Neural-network predictions for known or invented materials.

tetragonal Mg3Zn3Se2Te4 in P-4m2 by ML-r²SCAN => G 19 GPa
orthorhombic NaBaEuSn3O9 in P2_12_12_1 by ML-HSE06 => estimated E_g 3.3 eV
monoclinic C13H5F5O2 in P2_1 by ML-r²SCAN+rVV10 => G 6 GPa
VRh/InAlAs2(110) metal-semiconductor junction by ML-r²SCAN => specific interface energy γ_i 0.5 J/m2
In(001)/ZrS2 monolayer contact by ML-r²SCAN+rVV10 with HSE06 band edges (remark: this method failed a lab check) => n-SBH 0.3 eV
tetragonal Cs4CaH4Te in I4/m, (121) surface by ML-r²SCAN+rVV10 => E_vac − E_VBM 3.4 eV
hexagonal Co5Cu in P-6m2 by ML-r²SCAN => bulk resistivity at room temperature 4.0 μΩ cm
hexagonal CaHo2MgRh in P-6 by ML-r²SCAN => formation energy per atom -0.4 eV atom⁻¹